Within ML-r2SCAN, germanium dissolved at low concentration in Pt (platinum) is found to have a solution energy relative to the elemental solute of -0.72 eV.
hexagonal IrCuLa (P6$_3$/mmc, no. 194) was studied in ML-r2SCAN, where its predicted energy gap equals 0.00 eV.
Within ML-r²SCAN+rVV10 with HSE06 band edges, a rutile IrO$_2$ (101) contact on hexagonal CdSe (10$\bar{1}$0) (remark: this method failed a lab check) is found to have an n-type Schottky barrier height of 0.37 eV.
Within ML-r2SCAN, cubic MgCu$_4$Nd (F$\bar{4}$3m, no. 216) is found to have a plasma energy of 4.11 eV.
Within ML-r²SCAN+rVV10 with HSE06 band edges, tetragonal Li$_2$CN$_2$ (101) on a monoclinic ZnV$_2$O$_6$ (10$\bar{1}$) substrate is found to have a valence band offset E$_v$(Li$_2$CN$_2$) − E$_v$(ZnV$_2$O$_6$) of 1.90 eV.
monoclinic PtVRb$_3$Cl$_{10}$ (Pc, no. 7) was studied in ML-DD-RSH-CAM, where its predicted energy gap equals 4.34 eV.
a Mo$_3$Ta/a-ZrO$_2$ gate stack was studied in ML-r2SCAN (remark: a learned potential made the glass; this method failed a lab check), where its effective work function (EWF) equals 3.99 eV.
Within ML-r2SCAN, orthorhombic Cu$_3$La$_2$O$_6$ (Cmmm, no. 65) is found to have a compression modulus of 137 GPa.
In2TiSe5 (C2/m) was studied in ML-r2SCAN, where its lattice contribution to the thermal conductivity at room temperature (directional average, single isotope per element, r2SCAN + BTE) equals 1.11 W/m-K.
Within ML-r²SCANh, monoclinic TaRhCa$_2$O$_6$ (P2$_1$/c, no. 14) (remark: without LO-TO splitting) is found to have a highest phonon wavenumber at q = 0 (without LO–TO splitting) of 819 cm⁻¹.
Within ML-HSE06 + spin-orbit coupling, Hg$_{0.0625}$Mg$_{0.9375}$Se/AlAs$_{0.3125}$P$_{0.6875}$ (substrate: InP(001)) (remark: this method failed a lab check) is found to have a valence band offset E$_v$(Hg$_{0.0625}$Mg$_{0.9375}$Se) − E$_v$(AlAs$_{0.3125}$P$_{0.6875}$) of -1.13 eV.
rhombohedral Ru$_6$MoCo$_2$LuO$_{20}$ (R$\bar{3}$m, no. 166) was studied in ML-r²SCAN+rVV10, where its predicted energy gap equals 0.00 eV.
I4/mmm In(101) on Fm-3m CdO(100) was studied in ML-r²SCAN+rVV10 with HSE06 band edges (remark: this method failed a lab check), where its n-type Schottky barrier height equals -0.99 eV.
the rhombohedral GaV$_7$Hf$_7$Ge(10$\bar{1}$4) surface (R$\bar{3}$m, no. 166) was studied in ML-r2SCAN, where its surface energy γ equals 2.07 J/m^2.
Within ML-r2SCAN, rhombohedral GaScO$_3$ (R3c, no. 161) (remark: without LO-TO splitting) is found to have a highest phonon wavenumber at q = 0 (without LO–TO splitting) of 687 cm⁻¹.
Within ML-r²SCAN+rVV10 with HSE06 band edges, the Ag (100)–1L-Bi$_2$Te$_3$ interface (remark: this method failed a lab check) is found to have an n-type Schottky barrier height of -0.81 eV.
Within ML-r²SCAN with HSE06 band edges, Sn$_\text{Cd}$ in rock-salt cadmium monoxide (remark: further charges may be stable) is found to have a (+/0) level relative to the valence band maximum of 1.13 eV.
Within ML-r2SCAN, amorphous Co83Ta17 oxide (remark: a learned potential made the glass) is found to have a ΔE$_{form}$ of -2.18 eV atom⁻¹.
Within ML-r2SCAN, a Fe$_3$V/a-Al$_2$O$_3$ gate stack (remark: a learned potential made the glass; this method failed a lab check) is found to have an effective work function (EWF) of 4.23 eV.
Within an ML model of the study of a defect (r²SCAN+rVV10, against HSE06's band edges), P$_\text{Se}$ in trigonal ordered CdSe$_{0.8}$S$_{0.2}$ (P3m1, no. 156) (remark: further charges may be stable) is found to have a defect formation energy E$_f$ (E$_F$ at midgap, most favorable chemical potentials) of 0.93 eV.
Within ML-r2SCAN, CaZn2MnS4 (I4/mmm) (remark: without LO-TO splitting) is found to have a highest phonon wavenumber at q = 0 (without LO–TO splitting) of 322 cm⁻¹.
YIn$_3$ on top of GaAs (001) was studied in ML-r2SCAN, where its interface energy per unit area equals 0.11 J/m^2.
tetragonal MgF$_2$ (100) on a hexagonal Al$_5$C$_3$N (0001) substrate was studied in ML-r²SCAN+rVV10 with HSE06 band edges, where its valence band offset E$_v$(MgF$_2$) − E$_v$(Al$_5$C$_3$N) equals -6.41 eV.
Within ML-r2SCAN, the (100) surface of tetragonal LaGe$_2$ (lanthanum digermanide) (I4$_1$/amd, no. 141) is found to have an electron work function of 3.65 eV.
a-HfO$_2$-Y$_2$O$_3$-Al$_2$O$_3$ (molar ratio 56.1:25.2:18.7) was studied in ML-r²SCAN with HSE06's shift (remark: a learned potential made the glass; this method failed a lab check), where its predicted E$_{Tauc}$ equals 5.64 eV.
Within an ML model of a dielectric-dependent hybrid + spin-orbit coupling, SrZr0.25Hf0.75O3/Ba0.5Sr0.5HfO3 on LSAT(001) (remark: this method failed a lab check) is found to have a conduction band offset E$_c$(Ba$_{0.5}$Sr$_{0.5}$HfO$_3$) − E$_c$(SrZr$_{0.25}$Hf$_{0.75}$O$_3$) of -0.26 eV.
Within ML-r²SCAN+rVV10 with HSE06 band edges, Ce (001) on antifluorite-structured Na$_2$O (111) is found to have an n-type Schottky barrier height of 0.90 eV.
Within ML-r²SCAN+rVV10, quasi-harmonic to first order, rhombohedral AcSi$_2$BiS$_7$ (R$\bar{3}$m, no. 166) is found to have a mean linear thermal expansion coefficient at room temperature from r2SCAN of 9.7 ppm/K.
the hexagonal Ba(IO$_4$)$_2$·3H$_2$O(11$\bar{2}$2) surface (P6$_3$/m, no. 176) (from the bulk band edges) was studied in ML-r2SCAN, where its IP equals 7.44 eV.
tetragonal Pa$_4$ZrO$_{10}$ (I4/m, no. 87) was studied in ML-r²SCAN+U, where its compression modulus equals 213 GPa.
Yttrium dissolved at low concentration in Pd (palladium) was studied in ML-r2SCAN, where its solution energy relative to the elemental solute equals -3.40 eV.
the trigonal Al$_2$SrC$_2$(0001) surface (P$\bar{3}$m1, no. 164) was studied in ML-r2SCAN, where its IP equals 2.36 eV.